Machine-learning estimates, not calculations

ML-estimated r²SCAN+rVV10 gives a film of barium titanate (110) [P4mm] on lithium cobalt oxide (10-14) [R-3m] an interface separation energy of 1.19 J m-2.
ML-estimated r²SCAN+rVV10 predicts that a film of LiPb(11-20) [R-3m] on thallium indium ditelluride (110) [I4/mcm] (remark: this method failed a lab check: work of separation) has an interface separation energy of 0.71 J m-2.
ML-estimated r²SCAN+rVV10 gives a film of aluminum(111) [Fm-3m] on PdCoO2(01-15) [R-3m] an interface separation energy of 3.93 J m-2.
ML-estimated r²SCAN+rVV10 predicts that a film of vanadium(110) [Im-3m] on ruthenium diboride (001) [Pmmn] has an interface separation energy of 5.01 J m-2.
ML-estimated r²SCAN+rVV10 predicts that a film of PtCoO2(01-12) [R-3m] on iridium oxide (100) [P4_2/mnm] has an interface separation energy of 2.15 J m-2.
ML-estimated r²SCAN+rVV10 predicts that a film of magnesium(0001) [P6_3/mmc] on lead selenide (100) [Fm-3m] (remark: this method failed a lab check: work of separation) has an interface separation energy of 0.75 J m-2.
ML-estimated r²SCAN+rVV10 predicts that P63/mmc NiAs(10-10) on I4/mmm Li2CN2(101) (remark: this method failed a lab check: work of separation) has an interface separation energy of 0.37 J m-2.
ML-estimated r²SCAN+rVV10 gives P4/nmm TaMoN(001) on P4/nmm CaHBr(001) (remark: this method failed a lab check: work of separation) an interface separation energy of 0.4 J m-2.
ML-estimated r²SCAN+rVV10 predicts that Pm-3m MgAu(100) on Fd-3m LaPt2(110) has an interface separation energy of 2.64 J m-2.
ML-estimated r²SCAN+rVV10 predicts that a film of Ge2ON2(100) [Cmc2_1] on gallium nitride (11-20) [P6_3mc] has an interface separation energy of 2.2 J m-2.
ML-estimated r²SCAN+rVV10 predicts that a film of IrGe(001) [Pnma] on germanium selenide (100) [Pnma] (remark: this method failed a lab check: work of separation) has an interface separation energy of 0.99 J m-2.
ML-estimated r²SCAN+rVV10 gives a film of nickel carbide (10-14) [R-3c] on potassium hydride (110) [Fm-3m] (remark: this method failed a lab check: work of separation) an interface separation energy of 1.45 J m-2.